These calculated values have been blurred a little, so none is exact.

[approximate r2SCAN] The lowest energy found relative to the nearest pair (charge -1, 3.62 Å apart) for F on O's site next to Mg on Si's site in α-quartz SiO2 (P3221) is 2.92 eV.
Applied to C interstitial migration in anatase titanium dioxide (q = +4), approximate HSE06 gives the migration barrier (in all three dimensions) as about 1.21 eV.
For Ru solute in hcp Co at 450 K, the free energy of segregation to grain boundaries at the approximate r2SCAN level of theory is -0.5 eV.
Approximate r2SCAN+rVV10 with HSE06 band edges | a vertical palladium disulfide/MoTeSe heterostructure of monolayers (remark: this method failed a lab check: barrier for holes) | hole barrier from the lower sheet into the upper | 0.5 eV
Our approximate HSE06 with spin–orbit coupling estimate of the segregation energy from the bulk for In for Si in plane 3 (site 1, with 2 Ge and 2 Si as neighbours) at a contact of amorphous Ti0.50(Si,Ge)0.50 on Si0.5Ge0.5, wide sample 1 is -0.2 eV.
For the transition level above valence band (+1/0) for the Mg-P pair (MgC–PC) in cubic diamond (carbon), the approximate r2SCAN value is 1.78 eV.
We consider the Al-Cl pair (AlZr–ClO) in m-zirconia (remark: the host may rearrange around Al_Zr–Cl_O(+4)), for which the approximate PBE0 transition level above valence band (+4/0) is 0.92 eV.
